Estimates, from a fitted model

# ML-estimated thermal conductivity [W/(m K)]; ML-estimated modulus of elasticity [GPa]; ML-estimated bulk modulus B [gigapascals]; ML-estimated heat of formation [eV/atom]
Pb₂TlBr₅ = 0.358 22 19 -0.97
Ta₃Er₂Tb₉Si₂O₂₈ = 1.33 200 160 -3.66
In₂P₃O₂ = 3.49 66 58 -0.97
Ba₃P₂Au₂O₁₁ = 2.45 67 61 -2.38
P2₁/m GaAg₅Se₄ = 0.292 39 48 -0.27
Ag₄TlCs₂Br₇ = 0.155 17 16 -1.00
Ca₃PBr₃ = 2.10 58 34 -2.07
Cs₂GeSe₃ = 0.62 16 14 -1.07